compound  space group  method  result
ErMn2Ge2  I4/mmm  ML-r2SCAN, quasi-harmonic to first order  mean linear thermal expansion coefficient at room temperature from r2SCAN 13.0 ppm/K
Ti2TaC3  Immm  ML-r2SCAN, quasi-harmonic to first order  mean linear thermal expansion coefficient at room temperature from r2SCAN 5.8 ppm/K
Zr5Ti5Ge6  Amm2  ML-r2SCAN, quasi-harmonic to first order  mean linear thermal expansion coefficient at room temperature from r2SCAN 8.3 ppm/K
V$_2$Cr$_6$Fe$_3$CoB$_{19}$  C2/m, monoclinic  ML-r2SCAN, quasi-harmonic to first order  mean linear thermal expansion coefficient at room temperature from r2SCAN 6.4 ppm/K
orthorhombic B5 Co1 Cr1 Ni2 Ta1  Cmcm  ML-r2SCAN  average linear thermal expansion coefficient at room temperature 7.1 ppm/K
TiV$_2$WO$_{10}$  Pc, monoclinic  ML-r2SCAN, quasi-harmonic to first order  mean linear thermal expansion coefficient at room temperature from r2SCAN 7.7 ppm/K
Nb$_4$W$_3$  Cm, monoclinic  ML-r2SCAN+rVV10, quasi-harmonic to first order  mean linear thermal expansion coefficient at room temperature from r2SCAN 5.6 ppm/K
Sr2Fe3Pt5  C2/m  ML-r2SCAN  average linear thermal expansion coefficient at room temperature 12.1 ppm/K
Ca$_3$VO$_3$  Cmcm, orthorhombic  ML-r2SCAN, quasi-harmonic to first order  mean linear thermal expansion coefficient at room temperature from r2SCAN 12.0 ppm/K
RbGd$_2$CuSeS$_3$  Cmcm, orthorhombic  ML-r2SCAN+rVV10  average linear thermal expansion coefficient at room temperature 13.9 ppm/K
NiW$_2$O$_7$  I$\bar{4}$3m, cubic  ML-r2SCAN, quasi-harmonic to first order  mean linear thermal expansion coefficient at room temperature from r2SCAN 4.1 ppm/K
La3AlN  C2/m  ML-r2SCAN, quasi-harmonic to first order  mean linear thermal expansion coefficient at room temperature from r2SCAN 8.9 ppm/K
Ba7CaCu16Si16  I4/mmm  ML-r2SCAN  average linear thermal expansion coefficient at room temperature 15.6 ppm/K
MgIn$_3$SnP$_5$  P1, triclinic  ML-r2SCAN+rVV10, quasi-harmonic to first order  mean linear thermal expansion coefficient at room temperature from r2SCAN 4.4 ppm/K
Mg$_2$(SO$_4$)S  C2/m, monoclinic  ML-r2SCAN, quasi-harmonic to first order  mean linear thermal expansion coefficient at room temperature from r2SCAN 13.0 ppm/K
Nb$_2$Fe$_3$Al  P6$_3$/mmc, hexagonal  ML-r2SCAN  average linear thermal expansion coefficient at room temperature 7.9 ppm/K
Be$_2$Ge$_3$O$_8$  C2/m, monoclinic  ML-r2SCAN, quasi-harmonic to first order  mean linear thermal expansion coefficient at room temperature from r2SCAN 5.2 ppm/K
Zr$_4$MnBi  Pnma, orthorhombic  ML-r2SCAN+rVV10  average linear thermal expansion coefficient at room temperature 9.4 ppm/K
MnFeTe$_8$Pt$_6$F$_8$  C2/m, monoclinic  ML-r2SCAN, quasi-harmonic to first order  mean linear thermal expansion coefficient at room temperature from r2SCAN 14.8 ppm/K
RbRuAlSi$_2$  Pmmn, orthorhombic  ML-r2SCAN, quasi-harmonic to first order  mean linear thermal expansion coefficient at room temperature from r2SCAN 15.2 ppm/K
Co$_3$Cu$_9$Ni$_6$Pt$_2$  Cmm2, orthorhombic  ML-r2SCAN, quasi-harmonic to first order  mean linear thermal expansion coefficient at room temperature from r2SCAN 12.4 ppm/K
MgPt$_3$O$_6$  Cmmm, orthorhombic  ML-r2SCAN, quasi-harmonic to first order  mean linear thermal expansion coefficient at room temperature from r2SCAN 5.8 ppm/K
ordered Sc$_{0.5}$In$_{0.5}$N  P3, trigonal  ML-r2SCAN, quasi-harmonic to first order  mean linear thermal expansion coefficient at room temperature from r2SCAN 3.8 ppm/K
FeSeO$_4$  Pm, monoclinic  ML-r2SCAN, quasi-harmonic to first order  mean linear thermal expansion coefficient at room temperature from r2SCAN 13.2 ppm/K